Rough figures, taken from calculations and perturbed at random.

Note on the Ga dopant occupying Si site 1 in layer 4 of an amorphous Ti$_{0.50}$(Si,Ge)0.50 contact to Si$_{0.5}$Ge$_{0.5}$ (1 Ge and 3 Si nearest neighbors, sample 3): segregation energy ΔE$_{seg}$ vs. bulk with approximate r²SCAN (VASP, relaxed) is 0.03 eV.
With approximate r²SCAN (VASP, relaxed), the segregation energy ΔE$_{seg}$ vs. bulk for As_Ge on the film side of the a-Ti$_{0.62}$(Si,Ge)0.38/Si$_{0.5}$Ge$_{0.5}$ contact (sample 2, site 2, neighbors: 4 Ti + 1 Ge + 1 Si) is about -1.3 eV.
This section concerns Sb for Si in plane 2 (site 4, with 2 Ti and 3 Si as neighbours) at a contact of amorphous Ti0.50Si0.50 on Si, sample 23, whose segregation energy ΔE$_{seg}$ vs. bulk in approximate HSE06 + spin-orbit coupling is -1.62 eV.
Based on approximate HSE06 + spin-orbit coupling, the segregation energy ΔE$_{seg}$ vs. bulk for the P dopant occupying Si site 24 in the amorphous Ti$_{0.50}$Si$_{0.50}$ contact film on Si (wide sample 6, neighboring atoms: 7 Ti and 2 Si) is estimated at about -1.37 eV.
Note that the approximate r²SCAN (Ansatz, unrelaxed, k points: 4, spin orbit: False) segregation energy ΔE$_{seg}$ vs. bulk for substitutional Sn on Si site 1 (3 Ti and 3 Si neighbors) in layer 1 of the a-Ti$_{0.50}$Si$_{0.50}$/Si interface (sample 11) is -0.32 eV.
The approximate r²SCAN (VASP, relaxed, force limit: 0.015, k points: 4, spin orbit: False) functional places the segregation energy ΔE$_{seg}$ vs. bulk for the Sb dopant occupying Si site 1 in layer 4 of an amorphous Ti$_{0.33}$(Si,Ge)0.67 contact to Si$_{0.5}$Ge$_{0.5}$ (1 Ge and 3 Si nearest neighbors, sample 4) at about -0.30 eV.
